{"formula": "CdKRbF4", "sg": "I4mm", "case": "Rb vacancy", "xc": "ML-r2SCAN with HSE06 band edges", "remark": "further charges may be stable", "(0/-1) CTL above the VBM [eV]": 1.58}